Neural-network predictions (not first-principles results).

| Compound | Space group | Case | Method | E_vac − E_VBM [eV] |
|---|---|---|---|---|
| Tl3CoBr5(001) surface | P21 | from the bulk band edges | ML-r2SCAN+U+rVV10 | 6.34 |
| MgZrSb2O8(010) surface | Immm | from the bulk band edges | ML-HSE | 8.92 |
| CsTa(PO4)2 | C2/m | (112) surface, from the bulk band edges | ML-r²SCAN | 8.42 |
| scheelite-type CaWO4(101) surface | - | from the bulk band edges | ML-r²SCAN | 6.49 |
| ZnSc10O16 | R3m | (11-20) surface, from the bulk band edges | ML-r²SCAN | 5.62 |
| Ba2CoAs2(101) surface | Immm | from the bulk band edges | ML-r²SCAN | 2.62 |
| Fe2B4O9(10-1) surface | P-1 | from the bulk band edges | ML-HSE | 8.54 |
| Sr3Sc2O5Te | P4/mmm | (102) surface, from the bulk band edges | ML-r²SCAN | 3.40 |
| CsCaInS3 | Pnma | (001) surface, from the bulk band edges | ML-HSE | 4.44 |
| AgAlO2(10-14) surface | R-3m | from the bulk band edges | ML-HSE | 5.76 |
| Gd2Zr2O7 | C2/m | (010) surface, from the bulk band edges | ML-HSE | 6.29 |
| BeCd2Se2S(110) surface | Cmc21 | from the bulk band edges | ML-r2SCAN+rVV10 | 6.12 |